Machine-learning estimates, not calculations

InF$_3$(01$\bar{1}$2) (R$\bar{3}$c) deposited on Ca$_3$V$_2$O$_8$(100) (C2/m); ML-predicted r²SCAN+rVV10; interfacial work of separation 1.2 J/m²
P63/mmc Zr3Al3C5(0001) on F-43m CdSe(110); ML-predicted r²SCAN+rVV10 (remark: this method failed a lab check: work of separation); interfacial work of separation 1.3 J/m²
ThO$_2$(110) (Fm$\bar{3}$m) deposited on SiSe$_2$(010) (Ibam); ML-predicted r²SCAN+rVV10; interfacial work of separation 0.4 J/m²
ScGe(010) (Cmcm) deposited on ScAuSn(110) (F$\bar{4}$3m); ML-predicted r²SCAN+rVV10 (remark: this method failed a lab check: work of separation); interfacial work of separation 1.9 J/m²
Pt(001) in contact with TiN(001) (rock salt type); ML-predicted r²SCAN+rVV10 (remark: this method has passed no lab check, and failed one on pairs that react); interfacial work of separation 3.1 J/m²
Pt$_3$Si(11$\bar{1}$) (C2/m) deposited on BeSiN$_2$(100) (Pna2$_1$); ML-predicted r²SCAN+rVV10 (remark: this method failed a lab check: work of separation); interfacial work of separation 3.1 J/m²
Ni$_3$B(010) (Pnma) deposited on VTc(110) (Pm$\bar{3}$m); ML-predicted r²SCAN+rVV10; interfacial work of separation 5.3 J/m²
Na(100) (Im$\bar{3}$m) deposited on SrS$_2$(001) (I4/mcm); ML-predicted r²SCAN+rVV10 (remark: this method failed a lab check: work of separation); interfacial work of separation 2 J/m²
HfMo$_2$(100) (Fd$\bar{3}$m) deposited on LuMg(100) (Pm$\bar{3}$m); ML-predicted r²SCAN+rVV10; interfacial work of separation 4.3 J/m²
P4/mmm SrNb4O6(001) on Fm-3m PbS(110); ML-predicted r²SCAN+rVV10 (remark: this method failed a lab check: work of separation); interfacial work of separation 0.9 J/m²
Fd-3m C(100) on R3c ZnSnO3(11-20); ML-predicted r²SCAN+rVV10; interfacial work of separation 3.2 J/m²
P213 RhSi(110) on Pm-3m NdZn(110); ML-predicted r²SCAN+rVV10; interfacial work of separation 2.8 J/m²
AlTi$_4$N$_3$(0001) (P6$_3$/mmc) deposited on ZrTe(11$\bar{2}$0) (P$\bar{6}$m2); ML-predicted r²SCAN+rVV10; interfacial work of separation 2.9 J/m²
V$_2$AlC(0001) (P6$_3$/mmc) deposited on CdBr$_2$(0001) (P6$_3$mc) [4H polytype]; ML-predicted r²SCAN+rVV10 (remark: this method failed a lab check: work of separation); interfacial work of separation 1.3 J/m²
P-3m1 Sc2C(0001) on Pmmn Ag3Sn(100); ML-predicted r²SCAN+rVV10; interfacial work of separation 2.6 J/m²
PtCoO$_2$(01$\bar{1}$2) (R$\bar{3}$m) deposited on GaP(110) (F$\bar{4}$3m); ML-predicted r²SCAN+rVV10 (remark: this method failed a lab check: work of separation); interfacial work of separation 1.2 J/m²